ML-HSE06 predicts that RbKLiP in P21/m has an estimated E_g of 1.43 eV.

ML-HSEsol predicts that Cs4Tl2Ca2Ag2Ga2Se5S3 in C2 has an estimated E_g of 2.26 eV.

ML-HSE06 predicts that monoclinic Ba5TiSnAs6 in Cm, no. 8 has an estimated E_g of 1.02 eV.

ML-HSE06 gives tetragonal Li2NiOF2 in P4/nmm, no. 129 an estimated E_g of 4.61 eV.

ML-HSE06 gives triclinic AuRb2SbGa2O6(OH)4 in P1, no. 1 an estimated E_g of 3.61 eV.

ML-HSEsol predicts that NdMgSbO in P4/nmm (remark: 4f levels left out) has an estimated E_g of 1.30 eV.

ML-HSE06 gives tetragonal KTl2InF6 in I4/m, no. 87 an estimated E_g of 5.38 eV.

ML-HSE06 gives monoclinic Sr3Co3Se3S5O10 in C2/c, no. 15 an estimated E_g of 3.09 eV.

ML-HSE06 gives trigonal NiNb3F18 in P-3c1, no. 165 an estimated E_g of 3.14 eV.

ML-HSE06 gives trigonal CsNaCeCl6 in P-31c, no. 163 an estimated E_g of 3.36 eV.

ML-HSE06 gives hexagonal SrAuAs in P63/mmc, no. 194 an estimated E_g of 0.00 eV.

ML-HSE06 predicts that monoclinic Cs2TaNb3Se9Br9 in P21, no. 4 has an estimated E_g of 1.55 eV.

ML-HSE06 predicts that triclinic Li6ZnGeSn2Te2Se8 in P-1, no. 2 has an estimated E_g of 2.27 eV.

ML-HSE06 gives cubic CeCo6O8Br in Fm-3m, no. 225 an estimated E_g of 2.38 eV.

ML-HSE06 gives orthorhombic NaCuHgI4 in P222, no. 16 an estimated E_g of 1.91 eV.

ML-HSEsol predicts that orthorhombic BaSr2MnS4 in Cmcm, no. 63 has an estimated E_g of 2.81 eV.